Estimates, from a fitted model

Columns: ML-estimated bulk modulus K [GPa]; ML-estimated Debye temperature [kelvin]; ML-estimated volume per atom [Å³]; ML-estimated formation enthalpy [eV per atom]; ML-estimated isotropic shear modulus [GPa]
InSeBr, 19.9, 150, 30.2, -0.82, 10.3
Cr2Ga2N, 137, 430, 12.41, -0.36, 75
Nb2W2O11, 54, 320, 15.33, -2.47, 36.0
Ag3InF6, 57, 190, 14.78, -1.76, 12.2
Pr2SrIn2O7, 141, 420, 14.36, -2.89, 66
In3Se8 (R-3, No. 148), 23.5, 170, 27.4, -0.41, 12.7
vanadium digermanide (VGe2), 135, 490, 14.89, -0.17, 107
HfNiSb, 131, 280, 17.40, -0.67, 59
Co2Ni, 191, 460, 10.99, -0.03, 83
Mn0.25Co0.75GeO3, 147, 480, 11.45, -1.80, 57
PrRu1.2Rh1.8B, 181, 290, 15.02, -0.54, 65
Mn0.92Ru0.08B2, 183, 820, 7.94, -0.24, 150
LiMgH3, 41.0, 750, 9.34, -0.32, 37.1
Sr2Gd6Hf6Se2O27, 145, 410, 13.69, -3.42, 69
VGeS3, 43.4, 290, 19.27, -0.78, 25.4
Zr0.5Hf0.5, 100, 240, 22.8, -0.06, 43.9
Rb5NaCe2Te6O24, 67, 330, 16.04, -1.87, 35.6
YNi2B2O, 188, 520, 10.77, -1.20, 92
Si2Pt (P63/mmc, No. 194), 163, 340, 15.42, -0.43, 67
K4NiMo3O12, 41.4, 310, 16.11, -2.08, 20.0
V2Zn2S7, 40.3, 280, 20.0, -0.82, 21.1
Mg8Si2Fe3Ge5Co2, 89, 420, 16.00, -0.28, 59
bismuth diselenide (BiSe2), 34.5, 150, 27.4, -0.26, 14.8
LaAl1.66Pd3.34 (P6/mmm, No. 191), 118, 270, 18.00, -0.89, 41.4
SiTe4, 25.5, 160, 32.6, -0.09, 11.7
Tb3CuPt3Si2 (P-62m, No. 189), 132, 270, 18.47, -1.06, 58
Fe0.6Pd0.4Pt, 228, 290, 14.22, -0.22, 82
GdTi2O4, 155, 500, 11.86, -3.32, 74
IRuCoFe, 66, 210, 17.60, -0.07, 26.3
CaTm2, 30.1, 170, 35.2, -0.02, 15.7
ScSe14, 17.2, 160, 27.6, -0.23, 9.6
Ca4NdRh3O10, 152, 430, 12.22, -2.41, 62